# ML estimates for known or invented materials (not calculations)

ML-r2SCAN+D4 gives the (001) surface of LiTe (space group Pmmn) a work function φ of 5.31 eV.
ML-r2SCAN+U gives Cs4ZrPt7Au2O21 (space group P-62m, no. 189) a shear elastic modulus of 24.8 GPa.